an ML model of the study of adsorption in HSE06 (starting from r2SCAN's structures) predicts that the (001) surface of luberoite (Pt5Se4) has a HSE06 adsorption energy of H of -0.17 eV.
ML-DD-RSH-CAM predicts that a Te(Hg) center in ordered Hg0.25Mg0.75Te [#121] (remark: further charges may be stable) has a charge-state transition level (+/0) referenced to the VBM of 0.86 eV.
ML-r2SCAN+rVV10 predicts that amorphous C59H41 at 2.018 g/cm³ (remark: a learned potential made the glass) has a formation energy per atom of 0.19 eV atom⁻¹.
ML-BEEF-vdW, on RPBE's structures predicts that the (130) surface of Ta4GeC2 [#63] has a BEEF-vdW adsorption energy of CO of -1.82 eV.
ML-r²SCAN predicts that Y4AlRe3RuRh3 [P21/m] has a ΔH_f of -0.56 eV atom⁻¹.
ML-r2SCAN with HSE06's shift predicts that a-Hf–La–Lu–O–N (27.1 at.% Hf, 8.9 at.% La, 4.5 at.% Lu, 29.7 at.% O and 29.7 at.% N) (remark: a learned potential made the glass; this method failed a lab check) has an estimated band gap energy by the Tauc method of 3.19 eV.
ML-r²SCAN predicts that a neutral Tb vacancy in Tb2Rh2In [P4/mbm] (Tb-rich) has a formation enthalpy of 3.58 eV.
ML-HSE06 gives a N(Al) center in FeAl7N8 [#8] (remark: further charges may be stable) a charge-state transition level (0/-) referenced to the VBM of 2.42 eV.
ML-r²SCAN predicts that Zr2RuGa8 [P4/mmm] has an estimated bandgap energy of 0.00 eV.
ML-r2SCAN+rVV10 predicts that ThOSe (001) covered by SnO2 (100) (remark: this method failed a lab check) has an interfacial work of separation of 0.54 J/m2.
ML-r2SCAN+rVV10 with HSE06 band edges gives Ag on Ga's site in Ag2GaAlO4 [I-4] (remark: further charges may be stable) a charge-state transition level (0/-) referenced to the VBM of 1.53 eV.
ML-HSE06 gives FrK(ClO4)2 [#166] a high-frequency dielectric constant of 2.17.
ML-r2SCAN+rVV10 with HSE06 band edges predicts that monolayer PtTe2 on ZrN(100) (remark: this method failed a lab check) has an n-type Schottky barrier of 0.60 eV.
ML-HSE06 gives La2YV3O12 [#15] an estimated bandgap energy of 4.72 eV.
ML-HSE06 + SOC gives the interface of Ga0.875Al0.125As with Ga0.8125Al0.1875As, coherently strained to (001)-oriented ZnS0.5Se0.5 (remark: this method failed a lab check) a VBO (Al0.125Ga0.875As − Al0.1875Ga0.8125As) of 0.03 eV.
ML-HSE06 gives Nb4Sn4Ge4O21 [#14] an estimated bandgap energy of 2.91 eV.
ML-r2SCAN+rVV10 with HSE06 band edges gives a HfRu (110)/AlSb (100) stack (remark: this method failed a lab check) an n-type Schottky barrier of 1.13 eV.
ML-r2SCAN+rVV10 with HSE06 band edges predicts that F-43m GaAs(111)B on I-42d AgGaTe2(110) has a VBO (GaAs − AgGaTe2) of 0.14 eV.
ML-r2SCAN, quasi-harmonic to first order gives SrZn14In9Cu6Sn2 [Cm] an α_V/3 at 300 K (r2SCAN) of 20.6 ×10⁻⁶ K⁻¹.
ML-r²SCAN gives the (021) surface of ordered Hg0.5Zn0.5As2 [#5] an ionization potential of 4.98 eV.
ML-r²SCAN gives TiNiSi [#62] (remark: without LO-TO splitting) a maximum zone-center phonon frequency (no LO-TO splitting) of 439 cm^-1.
ML-r²SCAN predicts that Au/GaP (110) has an areal energy density of the interface of 0.74 J/m2.
ML-r2SCAN+rVV10 gives Ca3Ag2Br8 [#12] a m_h* of 4.7 m_0.
ML-r²SCAN gives the (112) surface of Ho3TaO7 [#71] (from the bulk band edges) (remark: 4f levels left out) an ionization potential of 6.36 eV.